tetragonal BaZrN₂ (001) with a L-Mg₂NF (001) overlayer by ML-r²SCAN+rVV10 with HSE06 band edges => Ev(Mg₂NF) - Ev(BaZrN₂) -0.48 eV
Bi₃Pd₁₂Ca (#123) by ML-r2SCAN => room-temperature resistivity 39.3 uOhm cm
AlGaS₃ (#8) by ML-r²SCAN+rVV10 => effective mass of a hole (m*h) 1.36 m_e
Mg5Zn3Cd9Te16S (Cm) by ML-DD-RSH-CAM with spin-orbit coupling => estimated electronic band gap 2.19 eV
Er₂CdK₂S₆ (#13) by ML-r2SCAN => bulk elastic modulus 38.4 GPa
Al₂ZnSiN₄ (#2) by ML-PBEsol => bulk elastic modulus 202 GPa
Zr₆AgC₄ (#194) by ML-r2SCAN => estimated electronic band gap 0.00 eV
IrHgRbF₆ (#149) by ML-r2SCAN (remark: without LO-TO splitting) => top zone-centre optical mode 516 cm⁻¹